Estimated by a model fitted to DFT

| crystal | case | theory | remark | result |
|---|---|---|---|---|
| 4H-SiC | Bi_{Si}-V_{C} complex | ML-DFT-HSE06 | - | Eb for neutral defects (isolated defects minus complex) 3.47 eV |
| m-HfO2 | Be_{Hf}-Li_{i} complex | ML-predicted DFT-HSE06 | shallow levels aren't counted | (2+/+) defect level below the bottom of the conduction band 5.29 eV |